Values estimated by a neural network for known or invented materials (not calculations)

Calculations on OsGeTe (space group #14) with ML-r²SCAN yield an electronic permittivity by r2SCAN of 18.6.
Calculations on LaAs2 (space group Cc) with ML-HSE06+D3 yield an electronic permittivity of 14.0.
With ML-r2SCAN+U and HSE06, we obtain for Ta₂VO₆ (space group #162) an electronic permittivity of 4.82.
With ML-HSE, we obtain for MgTaVO₆ (space group #102) an electronic permittivity of 5.58.
With ML-r²SCAN, we obtain for RbBaTiTaO₆ (space group #160) an electronic permittivity of 5.03.
Calculations on strontium fluoride (space group #225) with ML-HSE yield an electronic permittivity of 2.11.
Calculations on K₃Hf₂C₃N₅O₄ (space group #25) with ML-r²SCAN yield an electronic permittivity of 3.28.
With ML-r²SCAN, we obtain for Li2BON (space group Pmmn) an electronic permittivity by r2SCAN of 2.92.
Calculations on Gd₂YMg₂HO₇ (space group #7) with ML-HSE yield an electronic permittivity of 3.72.
Calculations on CaRu₂O₆ (space group #162) with ML-PBEsol+U yield an electronic permittivity of 8.9.
Calculations on RbSr₄Li₃P₄ (space group #107) with ML-r²SCAN yield an electronic permittivity by r2SCAN of 6.52.
Calculations on tin(II) oxalate (space group #15) with ML-HSE yield an electronic permittivity of 3.18.
Calculations on C₈H₇BrN₂ (space group #14) with ML-r²SCAN yield an electronic permittivity by r2SCAN of 3.07.
With ML-r2SCANh, we obtain for Sr₈ZrSi₇O₂₄ (space group #107) an electronic permittivity of 3.41.
With ML-r²SCAN, we obtain for Na₂IrAgH₆ (space group #164) an electronic permittivity of 3.72.
Calculations on AgScSeS (space group #156) with ML-r²SCAN yield an electronic permittivity by r2SCAN of 8.3.
Calculations on lithium tungstate (space group #147) with ML-HSE06, on the structure from r2SCAN yield an electronic permittivity in HSE06 of 2.63.
Calculations on cubic zirconium vanadate (space group #205) with ML-r²SCAN yield an electronic permittivity of 3.86.
With ML-r²SCAN, we obtain for In₂AlAs₃ (space group #44) an electronic permittivity by r2SCAN of 10.6.
Calculations on Sr₄GaTaO₈ (space group #65) with ML-HSE yield an electronic permittivity of 3.69.
With ML-HSE06, on the structure from r2SCAN+U, we obtain for Ba2Nb3WO12 (space group R-3m) an electronic permittivity of 4.70.
With ML-HSE, we obtain for LuTm₃C₃ (space group #194) an electronic permittivity of 11.5.
Calculations on Zr₂Co₂SeTe (space group #115) with ML-r²SCAN yield an electronic permittivity by r2SCAN of 17.5.
With ML-HSE, we obtain for gadolinium hafnate (space group #1) an electronic permittivity of 4.03.
Calculations on BaSr3Zr4O12 (space group P4/mmm) with ML-r²SCAN yield an electronic permittivity by r2SCAN of 4.28.
Calculations on Ga₂AlSe₄ (space group #166) with ML-r²SCAN yield an electronic permittivity by r2SCAN of 6.73.
Calculations on BiSH (space group Pnma) with ML-r2SCAN and r2SCAN+rVV10 yield an electronic permittivity of 9.6.
With ML-PBEsol+U, on the structure from r2SCAN, we obtain for Ba2CrTaO6 (space group P63/mmc) an electronic permittivity of 5.38.
With ML-r2SCANh, we obtain for Sr₂MgZn(CeN₂)₄ (space group #50) an electronic permittivity of 7.96.
With ML-HSE, we obtain for Rb4Sb2SeCl12 (space group R-3m) an electronic permittivity of 3.18.
Calculations on RhCu₂O₂ (space group #74) with ML-HSE yield an electronic permittivity of 8.3.
With ML-HSE, we obtain for SrCuAlSe₃ (space group #11) an electronic permittivity of 6.51.